Within ML-r²SCAN+rVV10, Ge2P2Se6 [P21/c, monoclinic] is found to have an elastic stiffness constant C11 of 45 GPa.

Within ML-DFT (r2SCAN), Zr2Zn3Ge [Pmm2, orthorhombic] is found to have an elastic stiffness constant C11 of 225 GPa.